# Predictions of a model fitted to DFT for known or invented materials

* Sr2AlGeP (P21/m), Ti on Al's site: ML-r2SCAN+rVV10 with HSE06 band edges (remark: further charges may be stable) trap level E_t − E_v (0/-) 0.7 eV
* C36H38 (P-1), C vacancy (V_{C}): ML-DD-RSH-CAM (remark: further charges may be stable) trap level E_t − E_v (0/-) 4.4 eV
* SrSc2(SeO3)4 (P-1), Mg on Sc's site: ML-r2SCAN with HSE06 band edges (remark: further charges may be stable) trap level E_t − E_v (0/-) 1.2 eV
* Lu3O4F (C2), Lu-site Na (Na_{Lu}): ML-r2SCAN with HSE06 band edges (remark: further charges may be stable) trap level E_t − E_v (0/-) 1.1 eV